Surrogate-model predictions

With surrogate r2SCAN+rVV10, we obtain for LuNiSb (110) on trigonal Si3N4 (10-10) a work of separation of 2.2 J/m².
Calculations on Hf5Te4 (100) on NdPdBi (110) with surrogate r2SCAN+rVV10 (remark: this method failed a lab check: work of separation) yield a work of separation of 1 J/m².
Calculations on MgRh2O4 (110) on LaOF (100) with surrogate r2SCAN+rVV10 yield a work of separation of 2.4 J/m².
With surrogate r2SCAN+rVV10, we obtain for CaBr2 (100) on HfSiO4 (101) a work of separation of 0.9 J/m².